None of the values below was calculated or measured; each is a machine-learned estimate of what the named method would yield. Some random noise has been added.

Surrogate HSE06 predicts the E_bind for neutral defects (energy released on pairing) for a vacancy of O next to Y on Ga's site in β-Ga2O3 (C2/m) to be -0.2 eV.
In the surrogate HSE06 description of the (S_i + Vac_O) complex in alpha-Al2O3 (R-3c), the pair binding energy (energy released on pairing) for neutral defects is about 10.57 eV.
Here the binding energy Eb (neutral pair from neutral constituents, positive means attraction) for a nearest-neighbor Br_O–Au_i pair in MgO is given by surrogate HSE06 as about 3.0 eV.
For reference, the surrogate HSE06 Eb (neutral pair from neutral constituents, isolated defects minus complex) for the Se_Te-Sr_Zn complex in zinc telluride (ZnTe) is 0.89 eV.
Checked the surrogate HSE06 pairing energy (positive if bound) for neutral defects for a substitutional Sb impurity at the F site paired with an interstitial Li atom (Sb<sub>F</sub>–Li<sub>i</sub>) in CaF<sub>2</sub> (No. 225) and got 3.7 eV.
Applied to the (Ag_Si + Clᵢ) complex in zinc-blende SiC, surrogate HSE06 gives the pair binding energy (neutral pair from neutral constituents, positive = bound) as 2.0 eV.
For a complex of a Li atom occupying a Ga lattice site and a Te atom occupying an O lattice site in InGaZnO4 (P2/m, no. 10, compositionally ordered alloy), we find the surrogate HSE06 binding energy (positive if they attract) (between neutral defects) to be about 3.2 eV.
